Values estimated by a neural network for materials that may not exist (not calculations).

With ML-r²SCAN, we obtain for Ca₂IrZn [#123] a percentage of solar radiation absorbed by an opaque slab of 33 %. Calculations on Ba₃FeTiO₇ [#107] with ML-r2SCAN+U yield a transverse speed of sound of 3.2 km s⁻¹. Calculations on Zr₄AlC₂Bi [#187] with ML-r²SCAN yield a ρλ product along the best axis of 14 ×10⁻¹⁶ Ω m². Calculations on CaPtF₆ [#148] with ML-r²SCAN yield a VB1–VB2 splitting of 0.01 eV. Calculations on Ge3Sn [P63/mmc] with ML-r²SCAN yield a ρ_calc of 5.5 g/cm³. Calculations on Hᵢ in Cd₃(AsO₄)₂ [#14] (in the growth limit that most favours this defect) with ML-r2SCAN with HSE06 band edges (remark: further charges may be stable) yield an E_f(q = -1, EF = E_VBM) of 5.1 eV. Calculations on FeAsS₄ [#65] with ML-r2SCAN shifted to the HSE06 gap yield a n∞ of 4.0. Calculations on Ca₆Sc₄Zn₅Cu₆Au₄ [#164] with ML-r²SCAN yield an energy change from FM to the most stable non-FM ordering of 0 meV per magnetic atom. Calculations on Pm-3n Mo3Ga(100) on R-3m Bi(0001) with ML-r2SCAN+rVV10 yield a smallest cross-interface atomic separation of 2.8 Å. With ML-r²SCAN, we obtain for Ca₁₅Sn₁₆RuO₄₈ [#146] (T = 300 K) a frequency ω at which the normalized cumulative κL reaches 90% of 158 1/cm. Calculations on Ac₈As₄PS₃ [#1] with ML-r²SCAN yield an abs. cross section per particle volume (small sphere in water, 700–1350 nm) of 19 μm²/μm³. Calculations on NdCrO₄Cl [#29] with ML-r²SCAN yield a hole effective mass along c of 1.9 m₀.